Neural-network predictions for possibly hypothetical materials:

Task: estimate the ML-DFT-r2SCAN result for Fe5LaSi3 (space group Cmcm).
Answer: ε2^inter(0.75 eV) 45.5

Q: What does ML-DFT-r2SCAN give for Rh2Pt3Ir5In10La5 (space group Cmmm)?
A: The ε2^inter(0.75 eV) is 45.9.

Q: What does ML-DFT-r2SCAN give for Co8MnY3 (space group R-3m)?
A: The ε2^inter(0.75 eV) is 55.

Task: estimate the ML-DFT-r2SCAN result for Bi2Pt2Dy (space group P1).
Answer: ε2^inter(0.75 eV) 45.9

Q: What does ML-DFT-r2SCAN give for CuSc6Sb2 (space group P-62m)?
A: The ε2^inter(0.75 eV) is 26.0.

Task: estimate the ML-DFT-r2SCAN result for BaPt4Sn (space group F-43m).
Answer: ε2^inter(0.75 eV) 43.4

Q: What does ML-DFT-r2SCAN give for La5Au2Ga5 (space group C2/m)?
A: The ε2^inter(0.75 eV) is 48.3.

Q: What does ML-DFT-r2SCAN give for Ir5Ag5Ba2 (space group Pmmm)?
A: The ε2^inter(0.75 eV) is 33.4.

Task: estimate the ML-DFT-r2SCAN result for PtLaP2 (space group Cmcm).
Answer: ε2^inter(0.75 eV) 20.6

Q: What does ML-DFT-r2SCAN give for InIr2Sr6 (space group Immm)?
A: The ε2^inter(0.75 eV) is 28.7.

Task: estimate the ML-r2SCAN+rVV10 result for La2ScAs2S2 (space group I4/mmm).
Answer: ε2^inter(0.75 eV) 3.41

Q: What does ML-DFT-r2SCAN give for Ni4PdGe (space group C2/m)?
A: The ε2^inter(0.75 eV) is 64.

Q: What does ML-DFT-r2SCAN give for Sc3Ga6CuNi6Ge2Ru6 (space group P4/mmm)?
A: The ε2^inter(0.75 eV) is 33.3.

Task: estimate the ML-DFT-r2SCAN result for Ni2Y (space group Fd-3m).
Answer: ε2^inter(0.75 eV) 63

Q: What does ML-DFT-r2SCAN give for Hf2Cu6Pt19 (space group Cmcm)?
A: The ε2^inter(0.75 eV) is 85.

Task: estimate the ML-DFT-r2SCAN result for AlZn4Pt2Ba (space group R-3m).
Answer: ε2^inter(0.75 eV) 44.5